Estimates, from a fitted model

Columns: ML-estimated energy of formation [eV/atom]; ML-estimated volume per atom [Å³]; ML-estimated thermal conductivity [W/(m K)]; ML-estimated highest optical phonon frequency [cm⁻¹]; ML-estimated Young's modulus [GPa]
K2NaYCl6: -2.4 28.4 1.2 291 25.7
AlO6RbSe2: -1.8 15.02 1.8 896 64
CsPb2F2.2Br2.8: -1.8 26.9 0.39 289 27.3
KRb2SmBr6: -2.1 39.0 0.62 188 17.2
Rb2ReBr6: -1.2 32.5 0.65 238 18.1
Gd7Sn2: -0.53 30.0 5.6 132 69
CaHfTi2O7: -3.5 11.51 1.7 861 228
CeCo4Mn: -0.23 13.84 7.7 313 128
Dy3Se3S2: -2.2 24.1 2.0 278 82
TeAs2: -0.06 25.0 1.8 216 65
MnAu3: -0.15 16.52 46 175 105
SrBi: -0.9 37.5 6.3 126 45.7
Co12H5: 0.01 8.35 32 789 206
SrEu4Tl2Cr2O14: -2.6 12.91 2.2 694 174
Pt3Sn2: -0.57 18.61 23 212 147
FeH3: 0.08 5.73 17 1753 220
YGa3: -0.59 19.26 42 217 96
Rb2RuF6: -2.6 16.58 1.3 597 31.7
BaNb2Se3(AsSe4)2: -0.68 26.7 0.75 328 37.9
K2Cr2HgSe5: -0.9 24.7 0.9 281 47.0
Li2Al1.2C0.8O4: -2.6 10.18 3.4 1517 103
K7CeS5: -1.6 31.2 1.4 247 31.8
Tl2W3O12: -1.7 14.21 2.1 988 72
La0.92Y0.08Cu2: -0.19 20.5 20 193 48.9